Surrogate-model predictions

[ML-r2SCAN] zinc-blende GaSb, Cu on Ga moving with a neighbouring V_Ga with charge -1: diffusion barrier = 1.6 eV
[estimated r2SCAN] SnO2, interstitial S atoms in the -2 charge state, rutile: migration enthalpy = 0.55 eV
[surrogate r2SCAN] HfO2 (P21/c), Be_Hf–V_Hf pair [-6], monoclinic: kinetic barrier to long-range diffusion = 1.85 eV
[estimated r2SCAN] tetragonal ZrO2, Se_int, q = +2: energy barrier for diffusion (excluding formation) = 1.44 eV
[ML-estimated r2SCAN] GeO2 (P42/mnm), Sb migration by the interstitial mechanism, rutile, charge +1: diffusion barrier = 1.03 eV
[ML-r2SCAN] germanium, diffusing Cr interstitials in charge state +3: diffusion barrier = 1.01 eV
[ML-r2SCAN] Sc2O3 (Ia-3), Sr_Sc with a neighbouring V_Sc, q = -4, bixbyite: long-range migration barrier = 2.66 eV
[estimated HSE06] β-Si3N4, Zn interstitial carrying total charge +2: migration barrier = 0.06 eV
[ML-r2SCAN] ZrSiO4, Sn interstitial, q = 0, zircon-type: long-range migration barrier = 0.38 eV
[ML-r2SCAN] AlAs, +2 state of He interstitial, zinc-blende: long-range migration barrier = 0.93 eV
[ML-r2SCAN] BeO (P63mc), interstitial In carrying total charge +1, wurtzite: migration energy = 0.94 eV
[ML-estimated r²SCAN] zinc-blende gallium arsenide (No. 216), migration of the vanadium interstitial, q=+3: migration barrier = 1.41 eV